# Values estimated by a neural network for possibly hypothetical materials (not calculations)

formula, symmetry, functional, γ_surf [J/m²]
In5LaZn (311) surface, P4/mmm, ML-r2SCAN, 0.60